A fitted model's guesses for possibly hypothetical materials:

Within ML-r²SCAN, a (001)-oriented La3BO3N2 surface (Pnma) is found to have a predicted electronic band gap of the surface of 1.4 eV.
Within ML-r²SCAN, a (101)-oriented rubidium tungstate surface (Pnma) is found to have a predicted electronic band gap of the surface of 4.5 eV.
The (100) surface of Ca2MoO4 (Pbca) was studied in ML-r2SCAN+U, where its predicted electronic band gap of the surface equals 1.5 eV.
a (110)-oriented ZnGeTiO5 surface (C2/c) was studied in ML-r²SCAN, where its predicted electronic band gap of the surface equals 2.8 eV.
a (001)-oriented Fr4PbS4 surface (P2_1/c) was studied in ML-r2SCAN+rVV10, where its predicted electronic band gap of the surface equals 1.9 eV.
a (011)-oriented ordered Cs1.5Rb1.5CeY2S6 surface (P2/m) was studied in ML-r2SCAN+rVV10, where its predicted electronic band gap of the surface equals 0.4 eV.
Within ML-r2SCAN+rVV10, the (110) surface of CaSe (Fm-3m) is found to have a predicted electronic band gap of the surface of 2.2 eV.
a (10-11)-oriented CaZn3V2O8(OH)2 surface (R-3m) was studied in ML-r2SCAN+U, where its predicted electronic band gap of the surface equals 3.1 eV.